A fitted model's guesses for possibly hypothetical materials (not calculations):

ML-r2SCAN+rVV10 predicts that rhombohedral Hf3N2 in #167 has a bulk modulus K of 232 GPa.
ML-r2SCAN gives Cu4SnP10 in R3m a bulk modulus K of 80 GPa.
ML-r2SCAN gives tetragonal HgPdPt2S4 in #131 a bulk modulus K of 108 GPa.
ML-r2SCAN gives Zn4InGaSi4Ru10 in P4/mmm a bulk modulus K of 232 GPa.